# Properties predicted by machine learning (not simulated directly)

When Ga7AgP2 (I4/mmm) is calculated with ML-r²SCAN, the elastic constant (C13) is 49 GPa.
We ran ML-r²SCAN on SmSbS4 (I41/acd) and found that its elastic constant (C13) is 29 GPa.
We ran ML-r2SCAN+U on Sr2FeO3H (P4/nmm) and found that its elastic constant (C13) is 61 GPa.
We ran ML-r²SCAN on Ba2Al2In3 (C2/m) and found that its elastic constant (C13) is 19 GPa.
We ran ML-r²SCAN on Mg2CoIr5B2 (P4/mbm) and found that its elastic constant (C13) is 153 GPa.
We ran ML-r²SCAN on Li2HgGeSe4 (P21/c) and found that its elastic constant (C13) is 21 GPa.
When GdCoB4 (Pbam) is calculated with ML-r²SCAN, the elastic constant (C13) is 78 GPa.
When K2Ag3Cl5 (C2/c) is calculated with ML-r2SCAN+rVV10 and r2SCAN, the elastic constant (C13) is 23 GPa.
When Ta4Cr3Mg (P-3m1) is calculated with ML-r²SCAN, the elastic constant (C13) is 99 GPa.
We ran ML-r2SCAN+rVV10 on C6H6N4S4 (C2/c) and found that its elastic constant (C13) is 9 GPa.
We ran ML-r²SCAN on SrSeO4 (P21/c) and found that its elastic constant (C13) is 38 GPa.
We ran ML-r2SCAN+rVV10 on ordered In0.5Ga0.5BN2 (P21) and found that its elastic constant (C13) is 116 GPa.
We ran ML-r²SCAN on Nd2ZnPdO6 (R3) and found that its elastic constant (C13) is 115 GPa.
When Ti32Si7C15Se7 (R-3m) is calculated with ML-r²SCAN, the elastic constant (C13) is 78 GPa.
We ran ML-r2SCAN+U on NaPdF4 (P21/c) and found that its elastic constant (C13) is 32 GPa.
We ran ML-r²SCAN on Sm(OH)2Br (Pnma) and found that its elastic constant (C13) is 28 GPa.
We ran ML-r2SCAN+U on MgTaW(PO4)3 (Cc) and found that its elastic constant (C13) is 97 GPa.
When Mg3TaGa2Co2Sn3Pt3 (P21/c) is calculated with ML-r²SCAN, the elastic constant (C13) is 81 GPa.
When CoPd3 (Cmcm) is calculated with ML-r²SCAN, the elastic constant (C13) is 136 GPa.
We ran ML-r²SCAN on Mg4As2O9 (P-1) and found that its elastic constant (C13) is 68 GPa.
We ran ML-r²SCAN on YPdIn2 (Cmcm) and found that its elastic constant (C13) is 80 GPa.
We ran ML-r²SCAN on Sr3La4Ti3 (Pca21) and found that its elastic constant (C13) is 13 GPa.
We ran ML-r2SCAN+U on CrGeSbO6 (P42nm) and found that its elastic constant (C13) is 151 GPa.
We ran ML-r²SCAN on HfTi2InC (P1) and found that its elastic constant (C13) is 76 GPa.